# Approximate values from a learned model for possibly hypothetical materials (not simulated directly)

amorphous Si$_{0.7}$Ta$_{0.3}$O$_{2.15}$ gate dielectric on SiGe
functional: ML-r2SCAN with hybrid band edges
remark: a learned potential made the glass; this method failed a lab check
electron tunneling barrier: 1.95 eV

amorphous Ge$_{0.69}$Nb$_{0.18}$Si$_{0.13}$O$_{2.09}$
functional: ML-r²SCAN
remark: a learned potential made the glass
static relative permittivity: 6.75

(H3O)Sc(H5O2)F5·2H2O in Pc
functional: ML-r2SCAN+rVV10
incompressibility: 27.8 GPa

InKSbH in R3m, rhombohedral, (01$\bar{1}$8) facet
functional: ML-r2SCAN+rVV10
ionization energy: 4.03 eV